Q: What does ML-r2SCAN give for the (001) surface of ZnAs2 (P43212) (from the bulk band edges)?
A: The E_vac − E_VBM is 5.00 eV.

Task: estimate the ML-r2SCAN result for a (110)-oriented surface of zinc tungsten oxide ZnWO4 (C2/m, No. 12) (from the bulk band edges).
Answer: E_vac − E_VBM 7.40 eV

Task: estimate the ML-r2SCAN+U result for the (331) surface of Sr2GaNbO6 (Fm-3m) (from the bulk band edges).
Answer: E_vac − E_VBM 6.31 eV

Task: estimate the ML-HSE06 result for AuSO3 (010) (P-1, No. 2) (from the bulk band edges).
Answer: E_vac − E_VBM 7.26 eV

Task: estimate the ML-HSE06 result for the (0001) surface of BaCa2P2 (P-3m1) (from the bulk band edges).
Answer: E_vac − E_VBM 3.30 eV

Q: What does ML-r2SCAN+U give for a (001)-oriented surface of zinc copper lead oxide ZnCu2PbO4 (I4_1md, No. 109) (from the bulk band edges)?
A: The E_vac − E_VBM is 4.47 eV.

Task: estimate the ML-r2SCAN result for TlGe2PTe4 (11-26) (R3m, No. 160) (from the bulk band edges).
Answer: E_vac − E_VBM 4.72 eV

Task: estimate the ML-HSE06 result for RbSO3F (001) (P2_1/c, No. 14) (from the bulk band edges).
Answer: E_vac − E_VBM 8.40 eV

Task: estimate the ML-HSE06 result for the (100) surface of NaPO3 (C2/c) (from the bulk band edges).
Answer: E_vac − E_VBM 6.85 eV

Task: estimate the ML-r2SCAN result for the (001) surface of TlPbLaSi3O9 (P-1) (from the bulk band edges).
Answer: E_vac − E_VBM 5.94 eV

Q: What does ML-r2SCAN give for a (0001)-oriented surface of gadolinium sodium palladium sulfide Gd3NaPdS7 (P6_3, No. 173) (from the bulk band edges)?
A: The E_vac − E_VBM is 4.84 eV.

Q: What does ML-HSE06 give for C8H4N4O2Zr (001) (C222_1, No. 20) (from the bulk band edges)?
A: The E_vac − E_VBM is 7.43 eV.